formula  space group  method  result
ordered ScAl0.75In0.25  No. 166  ML-DFT-r2SCAN  sunlight absorbed by an opaque piece 43.2 %
Rh(111) on MgAl2O4(001) (spinel structure)  -  ML-r2SCAN+rVV10  spacing 2.37 Å
Co1 Ta3 Te4  No. 187  ML-DFT-r2SCAN  absorption of a small sphere in water (400 to 700 nm) 10.5 μm²/μm³
Bi2 Ca1 O6 Ti1  No. 146  ML-r2SCAN shifted to the HSE06 gap  onset of direct absorption at 10 per μm 4.27 eV
Cu1 Sc1 Sr1  No. 129  ML-DFT-r2SCAN  permittivity at 633 nm (ε1) -5.0
In1 Ir1 Y3  No. 69  ML-DFT-r2SCAN  elastic constant (C44) 23.7 GPa
Pd6 Te2 Y1  No. 107  ML-DFT-r2SCAN  states at Fermi level with spin-orbit coupling 0.445 per eV per atom
Au1 Cu1 Ga2 S4  No. 82  ML-DFT-r2SCAN  size of hydrostatic d 0.03 pC/N
C12H8S4  P-1  ML-r2SCAN+rVV10 shifted to the HSE06 gap  onset of direct absorption at 10 per μm 3.51 eV
Cu7 Sr2 Zr3  No. 10  ML-DFT-r2SCAN  plasmonic quality −ε1/ε2 at 633 nm 0.28
Cs2 Hg3 Si2 Te8  No. 2  ML-r2SCAN and r2SCAN+rVV10  reflectance below the gap 0.208
CaGe6C8  Imm2  ML-DFT-r2SCAN  hole polaron mass 1.24 m_e